Estimates, from a fitted model

# ML-estimated fundamental gap [electronvolts]
AgBi(AsTe3)2: 0.42
ordered ZnTe0.5S0.5: 2.54
Zn0.8Mg0.2Se: 2.91
Ag2AsNO2: 2.15
InAg2.98Na0.02Te3: 0.81
Ge0.8Si0.2O2: 5.52
K1.6Rb0.4SrTa2O7: 3.80
Sn0.63Al0.37O2: 4.32
C2/c K2CuBi3Se6: 0.72
CsAl0.79W1.21O6: 4.09
C2/c Pr4Te3P2: 0.73
EuGd2Se4: 1.59
SnS1.69Se0.31: 1.93
Zn0.2Ga0.3Ge1.7H0.8N3: 3.50
I222 MgSiAg2Se4: 2.39
Ni10Ti16(B2O17)3: 2.62
Ba3SmIn0.97Al0.03S6: 2.84
P6_3cm Ba3LuNd3O9: 4.76
KYZnSiO5: 5.47
Co0.9Fe0.1AsS: 0.41
H4Sr3C4Br4O4: 5.00
Tl1.9Li0.1Mn2O7: 1.67
AlSbH9C3Cl3: 4.27
V3GaBiIO10: 2.03